Values estimated by a neural network for possibly hypothetical materials (not first-principles results).

crystal & theory & remark & result \\
\hline
Pm-3m RbCaF3(100) on Fd-3m Si(111), fit 4 & ML-r2SCAN+rVV10 with HSE06 band edges & - & valence band offset of RbCaF$_{3}$ with respect to Si -5.3 eV \\
Bi$_{2}$Ti$_{4}$O$_{11}$(100) on a Bi$_{2}$TeO$_{6}$(010) substrate & ML-r2SCAN+rVV10 with HSE06 band edges & - & valence band offset of Bi$_{2}$Ti$_{4}$O$_{11}$ with respect to Bi$_{2}$TeO$_{6}$ 0.2 eV \\
Ia-3 Pr2O3(110) on R3m MoS2(0001) & ML-r2SCAN+rVV10 with HSE06 band edges & 4f levels left out & valence band offset of Pr$_{2}$O$_{3}$ with respect to MoS$_{2}$ -0.2 eV \\
PbTe(100) on a Ta$_{3}$N$_{5}$(001) substrate & ML-r2SCAN+rVV10 with HSE06 band edges & - & valence band offset of PbTe with respect to Ta$_{3}$N$_{5}$ 0.7 eV \\
ScN(100) on a rhombohedral LaAlO$_{3}$(01$\bar{1}$2) substrate & ML-r2SCAN+rVV10 with HSE06 band edges & - & valence band offset of ScN with respect to LaAlO$_{3}$ 2.1 eV \\
SrMg$_{2}$Sb$_{2}$(0001) on a MgF$_{2}$(100) substrate & ML-r2SCAN+rVV10 with HSE06 band edges & - & valence band offset of SrMg$_{2}$Sb$_{2}$ with respect to MgF$_{2}$ 7.0 eV \\
rhombohedral LiCoO2 (10-14)/orthorhombic PbZrO3 (001) junction & ML-r2SCAN+rVV10 with HSE06 band edges & - & valence band offset of LiCoO$_{2}$ with respect to PbZrO$_{3}$ 0.1 eV \\
CsN$_{3}$(110) on a V$_{2}$O$_{5}$(001) substrate & ML-r2SCAN+rVV10 with HSE06 band edges & - & valence band offset of CsN$_{3}$ with respect to V$_{2}$O$_{5}$ 1.9 eV \\
Pnma Sb2Se3(100) on F-43m ScNiSb(100) & ML-r2SCAN+rVV10 with HSE06 band edges & - & valence band offset of Sb$_{2}$Se$_{3}$ with respect to ScNiSb -1.0 eV \\
cubic ZnS(111)A on a HfSe$_{2}$(0001) substrate & ML-r2SCAN+rVV10 with HSE06 band edges & - & valence band offset of ZnS with respect to HfSe$_{2}$ 0.1 eV \\
hexagonal MoTe$_{2}$(0001) on a CaMg$_{2}$As$_{2}$(0001) substrate & ML-r2SCAN+rVV10 with HSE06 band edges & - & valence band offset of MoTe$_{2}$ with respect to CaMg$_{2}$As$_{2}$ -0.9 eV \\
ferroelectric orthorhombic ZrO$_{2}$(210) on a SiSe$_{2}$(110) substrate & ML-r2SCAN+rVV10 with HSE06 band edges & - & valence band offset of ZrO$_{2}$ with respect to SiSe$_{2}$ -0.9 eV \\